{"compound": "R-3m HgIn(01-12) on Cmc21 Sr2Nb2O7(010)", "method": "ML-r2SCAN+rVV10 with HSE06 band edges", "remark": "this method failed a lab check", "electron barrier [eV]": 0.15}
{"compound": "trigonal PtSe₂(0001) contact to tetragonal CaWO₄(112), fit 3", "method": "ML-r2SCAN+rVV10 with HSE06 band edges", "remark": "this method failed a lab check", "electron barrier [eV]": 2.04}
{"compound": "cubic Nb(100) contact to cubic Mg₂Sn(111)", "method": "ML-r2SCAN+rVV10 with HSE06 band edges", "remark": "this method failed a lab check", "electron barrier [eV]": -0.03}
{"compound": "hexagonal Hf(101̄1) contact to orthorhombic La₃TaO₇(100)", "method": "ML-r2SCAN+rVV10 with HSE06 band edges", "remark": "this method failed a lab check", "electron barrier [eV]": 0.75}